Machine-learning estimates for materials that may not exist.

ML-r²SCAN+rVV10 with HSE06 band edges run on indium monoselenide in P6_3/mmc, P incorporated on the Se sublattice (P_Se), in the growth regime where the defect forms most readily (remark: further charges may be stable) finished: defect formation enthalpy with the Fermi energy at midgap = 1.00 eV